{"compound": "Fe6 Hf6 In1 N6 Zn1", "space_group": "R3m, no. 160", "method": "ML-r2SCAN+rVV10", "shear elastic modulus [GPa]": 108}
{"compound": "As1 Hf1 Rb1 Se1", "space_group": "P2₁/m, no. 11", "method": "ML-r2SCAN+rVV10", "shear elastic modulus [GPa]": 30.9}